Estimates for ideal, clean interfaces

Q: What does ML-estimated r2SCAN+rVV10 give for the CoPt (100)/Ru (0001) interface?
A: The work of separation is 4.45 J/m².

Task: estimate the ML-estimated r2SCAN+rVV10 result for the PaAs2 (001)/Ba4As2O (001) interface (remark: this method failed a lab check: work of separation).
Answer: work of separation 0.61 J/m²

Q: What does ML-estimated r2SCAN+rVV10 give for the OsAl2 (001)/Bi2Te3 (0001) interface?
A: The work of separation is 0.85 J/m².

Q: What does ML-estimated r2SCAN+rVV10 give for CuAu (101) deposited on O-terminated PtCoO2 (01−11) (remark: this method has passed no lab check, and failed one on pairs that react)?
A: The work of separation is 1.8 J/m².